Estimated by a model fitted to DFT

{"compound": "CuAu-I ordered InGaAs2", "space_group": "P-4m2", "system": "P replacing an As atom beside substitutional Be on the Ga sublattice, an ordered alloy", "method": "ML-estimated HSE06", "binding energy with the Fermi level at the valence band's top [eV]": -0.02}
{"compound": "diamond (C)", "system": "Be on the C site paired with substitutional Se on the C sublattice", "method": "ML-estimated HSE06", "neutral-state association energy [eV]": 8.11}
{"compound": "α-quartz SiO2", "system": "1NN complex of the Si monovacancy with Al on the Si sublattice", "method": "estimated HSE06", "remark": "shallow levels aren't counted", "charge transition level (-1/-2) below the conduction band minimum [eV]": 3.15}
{"compound": "LaAlO3", "space_group": "R-3c", "system": "Zr migration by the interstitial mechanism, rhombohedral, charge +2", "method": "estimated HSE06", "activation energy for migration [eV]": 1.85}
{"compound": "zircon, ZrSiO4", "system": "In_Zr-P_Si pair", "method": "surrogate HSE06", "remark": "shallow levels aren't counted", "transition level above valence band (0/-2) [eV]": 5.84}
{"compound": "θ-Al2O3", "space_group": "C2/m", "system": "Lu-on-Al substitution paired with S occupying one O site at nearest-neighbour distance", "method": "ML-estimated HSE06", "remark": "shallow levels aren't counted", "transition level above valence band (+1/0) [eV]": 1.57}
{"compound": "wurtzite AlN", "system": "Cr interstitial and the Zn-on-Al substitution side by side", "method": "ML-HSE06", "binding energy (positive if they attract) (Zn_Al(-1) + Cr_i(+1) → Zn_Al–Cr_i(0)) [eV]": 1.01}
{"compound": "hexagonal GaN", "system": "C_N substitution next to a Te_N substitution", "method": "surrogate HSE06", "binding energy of the +1 complex [eV]": 0.81}
{"compound": "monoclinic ZrO2", "space_group": "P21/c", "system": "N on O's site next to W on Zr's site", "method": "surrogate HSE06", "binding energy (positive if they attract) (N_O(-1) + W_Zr(0) → N_O–W_Zr(-1)) [eV]": 0.2}
{"compound": "diamond-cubic Ge", "system": "single Na interstitial directly beside As on the Ge sublattice", "method": "ML-predicted HSE06", "remark": "shallow levels aren't counted", "+2/0 thermodynamic level (from VBM) [eV]": 0.54}
{"compound": "HfZrO4", "space_group": "Pc", "system": "Mg replacing a Hf atom paired with a P_Zr substitution, an ordered alloy", "method": "ML-HSE06", "binding energy (positive if they attract) (Mg_Hf(-2) + P_Zr(-3) → Mg_Hf–P_Zr(-5)) [eV]": -0.42}
{"compound": "α-quartz GeO2", "space_group": "P3121", "system": "1NN complex of the Fe_i defect with Be occupying one Ge site", "method": "ML-estimated HSE06", "energy gain upon Be_Ge(-1) + Fe_i(+1) → Be_Ge–Fe_i(0) [eV]": 3.49}